Surrogate-model predictions

{"formula": "cubic tantalum nitride (100) deposited on tetragonal potassium tetrachloropalladate(II) (001)", "xc": "estimated r²SCAN+rVV10", "remark": "this method failed a lab check: work of separation", "work of separation W_sep [J/m^2]": 1.11}